Calculated results with some random noise added

Within approximate HSE06, F hopping between interstitial positions in 4H-SiC (space group #186) (q = +1) is found to have an energy barrier for migration within the (0 0 1) plane of 2 eV. Within approximate r2SCAN, Mg migration by the interstitial mechanism in SiO2 (space group P3221) (α-quartz, charge +2) is found to have a migration energy along [0 0 1] of 0.13 eV. In-vacancy-assisted migration of In-site Sc in InP (q = -3) was studied in approximate r2SCAN, where its E$_m$ (3D) equals 1.9 eV. Within approximate r2SCAN, Zn-vacancy-assisted migration of Zn-site Be in zinc blende ZnS (space group #216) (q = -2) is found to have an E$_m$ (3D) of 1.74 eV. Vanadium hopping between interstitial positions in AlN (q = +2, unpaired electrons: 3) was studied in approximate r2SCAN (remark: r2SCAN's barrier changed by +0.47 eV from the smaller supercell to the larger, so it may not be converged in the cell's size), where its energy barrier for migration within the (0 0 1) plane equals 2.8 eV. Within approximate r2SCAN, Cu hopping between interstitial positions in anatase TiO$_2$ (space group #141) (q = +1) is found to have an E$_m$ (3D) of 1.23 eV. Within approximate HSE06, Mo hopping between interstitial positions in rutile GeO$_2$ (space group #136) (q = +2, unpaired electrons: 2) is found to have a migration energy along [0 0 1] of 2.32 eV. Within approximate r2SCAN, Mn hopping between interstitial positions in monoclinic ZrO$_2$ (space group #14) (q = +3, unpaired electrons: 4) is found to have a migration energy along [1 0 1] of 2.74 eV. In hopping between interstitial positions in hexagonal BN (space group #194) (q = +1) was studied in approximate HSE06, where its energy barrier for migration within the (0 0 1) plane equals 0.61 eV. Within approximate r2SCAN, Fe hopping between interstitial positions in diamond-cubic C (space group #227) (q = 0, unpaired electrons: 2) is found to have an E$_m$ (3D) of 1.01 eV. Sn-vacancy-assisted migration of Sn-site Zr in rutile SnO$_2$ (space group #136) (q = -4) was studied in approximate r2SCAN, where its E$_m$ (3D) equals 3.32 eV. Co hopping between interstitial positions in bulk 2H-WSe$_2$ (space group #194) (q = 0, unpaired electrons: 1) was studied in approximate HSE06 (remark: At the lowest form or the saddle a carrier is only weakly bound, and spreads over much of the supercell), where its energy barrier for migration within the (0 0 1) plane equals 0.57 eV.